A fitted model's guesses.

* cubic GaN in F4̄3m, Si substituting for Ga (SiGa): ML-HSE06 (remark: further charges may be stable) (+/0) defect level above the top of the valence band 2.98 eV
* orthorhombic Au₂O(SeO₃)₂ in Pba2, H substituting for O (HO): ML-HSE06 (remark: further charges may be stable) (+/0) defect level above the top of the valence band 1.68 eV